Values estimated by a neural network (not calculations)

Crystal & Symmetry & Functional & Energy of formation [eV per atom] \\
\hline
Zn3FeN3 (zinc iron nitride) & P-6m2, hexagonal & ML-r2SCAN meta-GGA & 0.00 \\